Every entry in this file is a machine-learned estimate of what the listed functional would return, not a calculated or measured result. Some random noise has been added.

The surrogate HSE06 result for the binding energy (separated minus paired, all defects neutral) of Cr on the Mo sublattice immediately neighbouring one Ag atom in place of a host Mo atom in monolayer MoS2 is 0.7 eV.
Checked the surrogate r2SCAN+rVV10 relaxed separation work (lower of the values for leaving the impurity on the film or on the substrate) for the In(101)/rhombohedral MoB2-type MoB2(10-14) interface with 7.5 atoms/nm² of F (remark: this method has passed no lab check, and failed one on pairs that react) and got 1.50 J/m².
We report the surrogate r2SCAN+rVV10 relaxed separation energy per unit area for an overlayer of Ga(010) on Y2O3(110) (bixbyite structure) with a sheet density of 7.6e14 C atoms per cm² at the buried interface (remark: this method failed a lab check: a work of adhesion's change between two substrates) as about 1.0 J/m2.
Surrogate HSE06 binding energy (cost of moving the two defects far apart, all species neutral) for the nearest-neighbour pair of the Sn_Cu substitutional defect and Co at an interstitial site in cuprite Cu2O: 1.3 eV.
For the first-neighbour pair formed by a vacancy left by a missing Al atom and the Au-on-Al substitution in α-Al2O3, the surrogate HSE06 complex binding energy (sum of the two neutral formation energies minus that of the neutral pair) is 2.8 eV.
[surrogate HSE06] The pair stabilization energy (energy saved by combining two neutral defects into a neutral complex) for a defect pair in Si (Fd-3m) with Na at an interstitial site next to a single Ga atom replacing Si is 1.5 eV.
The surrogate HSE06 functional places the defect-defect binding energy for zircon, ZrSiO4 with one Au atom in place of a host Si atom sitting right next to a single Au atom replacing Si (remark: all defects neutral) at about 1.4 eV.
Here the pair dissociation energy (energy needed to split the neutral pair into isolated neutral defects) for the nearest-neighbour configuration of As substituting for W and the C-on-Se substitution in monolayer WSe2 is given by surrogate HSE06 as about 0.6 eV.
We consider the Cu(111)/TiN(110) (rock salt structure) interface after the addition of 0.67 ML of S (remark: not checked against measurements), for which the surrogate r2SCAN work of separation after relaxation is 0.92 J/m2.
In the surrogate HSE06 description of Mo at an interstitial site bound to a monovacancy with one N substituted in its first shell in germanium (remark: all defects neutral), the binding energy of the added interstitial is about 4.5 eV.
Using surrogate HSE06, we find that the interstitial trapping energy for germanium containing interstitial Mo attached to a dopant-vacancy complex of composition P4V (remark: all defects neutral) is about 3.4 eV.
The predicted neutral-pair binding energy for zinc-blende AlAs containing Cl at a site normally held by As and a single B interstitial as nearest neighbours, using surrogate HSE06, is 2.2 eV.
